Learned estimates of DFT results for possibly hypothetical materials (not simulated directly)

Formula & Symmetry & System & Theory & IP [eV] \\
\hline
MgTe2O5(001) surface & Pbcn & from the bulk band edges & ML-r2SCAN & 4.6 \\
GeO3(100) surface & P2_1/m & from the bulk band edges & ML-r²SCAN+rVV10 & 8.4 \\
Ga6(TlO3)5F3(11-22) surface & P6_3/m & from the bulk band edges & ML-HSE06 & 8.0 \\
Sr2ScSbO6 & P21/c & (10-1) surface, from the bulk band edges & ML-r2SCAN & 6.6 \\
BaSr16Te7O10 & P31m & (0001) surface, from the bulk band edges & ML-r²SCAN+rVV10 & 3.3 \\
YP5 (yttrium pentaphosphide) & P2_1/m & (10-1) face, from the bulk band edges & ML-HSE06 & 5.6 \\
MgCd2Se3(100) surface & Imm2 & from the bulk band edges & ML-r2SCAN & 6.2 \\
Li16Si7GeW8N32(201) surface & P2_12_12_1 & from the bulk band edges & ML-r²SCAN+rVV10 & 5.6 \\
BaY2Si2O7F2 & P-1 & (010) surface, from the bulk band edges & ML-r2SCAN & 6.6 \\
RbNaF2 & C2/c & (11-1) surface, from the bulk band edges & ML-r2SCAN & 6.3 \\
SrSnO3 (strontium tin oxide) & P2_1/m & (20-1) face, from the bulk band edges & ML-r2SCAN & 5.9 \\
SrMoF6 & P21 & (001) surface, from the bulk band edges & ML-HSE06 & 8.0 \\